Surrogate-model predictions

β-Co(100)/Bi2Ru2O7(111)
functional: surrogate r2SCAN+rVV10
W_sep: 2.49 J m-2

ZrTe(10-11)/Cu(111)
functional: surrogate r2SCAN+rVV10
W_sep: 2.51 J m-2

P-6m2 ZrTe(10-10) on Fd-3m TiW(111) [bcc (111)]
functional: surrogate r2SCAN+rVV10
W_sep: 1.9 J m-2

I4/m Hf5Te4(100) on Pna21 CdP2(110)
functional: surrogate r2SCAN+rVV10
remark: this method failed a lab check: work of separation
W_sep: 0.65 J m-2

YZn(111)/NdSb(100)
functional: surrogate r2SCAN+rVV10
W_sep: 1.63 J m-2

HfH2(101)/InOF(011)
functional: surrogate r2SCAN+rVV10
remark: this method failed a lab check: work of separation
W_sep: 1.71 J m-2

Bi2Ru2O7(111)/Pt(111)
functional: surrogate r2SCAN+rVV10
W_sep: 2.09 J m-2

K(110)/TiSi2(111) (C49 type) interface
functional: surrogate r2SCAN+rVV10
remark: this method has passed no lab check, and failed one on pairs that react
W_sep: 1.03 J m-2